Estimates for ideal, clean interfaces

Crystal; Theory; Remark; Separation work [J m-2]
C2/m Pt₃Si(111̄) on top of P6₃/mmc chromium aluminum carbide (0001); estimated r²SCAN+rVV10; -; 4.97
I4/mcm Ir₃Si(001) on top of Fm3̄m rhodium(100); estimated r²SCAN+rVV10; -; 6.06
P4/mmm CoPt(100) on top of I4̄ boron arsenate (100); estimated r²SCAN+rVV10; this method failed a lab check: work of separation; 1.86
Cmcm ScGe(010) on R-3m NaRhO2(10-14); estimated r²SCAN+rVV10; this method failed a lab check: work of separation; 2.32
Pmmn ruthenium diboride (100) on top of Fd3̄m YIr₂(111); estimated r²SCAN+rVV10; -; 4.01
Pm-3m YbPd(110) on Pnma Sn2S3(001); estimated r²SCAN+rVV10; this method failed a lab check: work of separation; 1.76
Pm3̄m scandium trialuminide (110) on top of P6₃/mmc osmium(0001); estimated r²SCAN+rVV10; -; 3.89
Fd3̄m MgCu₂(110) on top of Im3̄m sodium(110); estimated r²SCAN+rVV10; -; 1.32
Fm3̄m potassium chloride (100) on top of I4/mmm Ca₄P₂O(110); estimated r²SCAN+rVV10; -; 0.39
Pmmn TaNi₃(100) on top of P3̄m1 Ag₂BaS₂(0001); estimated r²SCAN+rVV10; this method failed a lab check: work of separation; 1.65
Pm3̄m HoHg(100) on top of P6₃/mmc zirconium(0001); estimated r²SCAN+rVV10; -; 2.92
Pm-3m TbZn(100) on P6422 TaSi2(0001); estimated r²SCAN+rVV10; -; 3.45
P6₃/mmc neodymium(0001) on top of Fm3̄m lanthanum(100); estimated r²SCAN+rVV10; -; 1.7
Fm-3m Ir(110) on Im-3m K(100); estimated r²SCAN+rVV10; -; 1.72
Pnma IrSi(011) on P4/mmm FePd(101); estimated r²SCAN+rVV10; -; 3.11
I4/mmm lithium cyanamide (101) on top of R3̄m barium hexafluoronickelate(IV) (112̄0); estimated r²SCAN+rVV10; -; 0.76
I4/mcm Nb₅Ge₃(110) on top of Pm3̄n Mo₃Ge(100); estimated r²SCAN+rVV10; -; 4.58
P3̄m1 silver subfluoride (101̄0) on top of P6/mmm yttrium disilicide (112̄0); estimated r²SCAN+rVV10; -; 1.66
R3m InSe(0001) on C2/m Lu2Si2O7(010); estimated r²SCAN+rVV10; -; 0.44
Pm3̄m SrHg(110) on top of P4̄2₁c tetrapalladium sulfide (100); estimated r²SCAN+rVV10; -; 2.7
Pm3̄m YbIn(110) on top of Fdd2 gold(III) oxide (010); estimated r²SCAN+rVV10; this method failed a lab check: work of separation; 4.46
P63/mmc WB2(0001) on Pnna GeAsSe(001); estimated r²SCAN+rVV10; this method failed a lab check: work of separation; 2.2
P6₃/mmc lithium peroxide (101̄2) on top of P4₂/mnm titanium dioxide (110); estimated r²SCAN+rVV10; -; 0.84
R32 Ni3Se2(10-11) on P6/mmm NbAu2(11-20); estimated r²SCAN+rVV10; -; 2.13